Predictions of a model fitted to DFT for known or invented materials (not simulated directly)

[ML-r2SCAN+rVV10 with HSE06 band edges] Fd-3m ZnCr2O4(100) on P63mc ZnO(10-10): conduction offset (film less substrate) = 1.7 eV
[ML-r2SCAN+rVV10 with HSE06 band edges] orthorhombic InS (101)/monoclinic MnPS3 (001) heterointerface: conduction offset (film less substrate) = 0.1 eV